Estimated by a model fitted to DFT

At the ML-estimated HSE06 level, Pt_i with charge 0 in ZnS (zinc-blende) shows a migration energy of 0.8 eV. According to ML-estimated HSE06, the -3 state of the N interstitial in polar orthorhombic HfO2 has a migration enthalpy of 1.3 eV. According to ML-predicted HSE06, substitutional Ge on the Hf site paired with a single Ge atom replacing Zr at nearest-neighbour distance in HfZrO4 (space group Pc) (an ordered alloy) has an energy lowering upon pairing, Ge_Hf(-2) + Ge_Zr(-2) → Ge_Hf–Ge_Zr(-4) of -0.16 eV. According to ML-estimated HSE06, the B_C-In_C complex in C (space group Fd-3m) has a binding energy of the 0 complex of 2.4 eV.